Approximate values from a learned model for real and hypothetical materials (not calculations).

ML-r2SCAN+rVV10 run on triclinic cesium gallium arsenide (Cs₃GaAs₂) (P1̄) finished: B0 = 15.4 GPa